Estimates, from a fitted model

We take the ML-estimated average atomic volume of Au₂Ga₂Mn to be 16.58 Å³.